# Output of a DFT surrogate for materials that may not exist (not calculations)

At the ML-HSE06 level, SrGe4O8 (C2/m, monoclinic) shows a clamped-ion dielectric permittivity ε(∞) of 3.35.

According to ML-r2SCAN, KCa2NpO6 (P1) has an estimated band gap of 1.42 eV.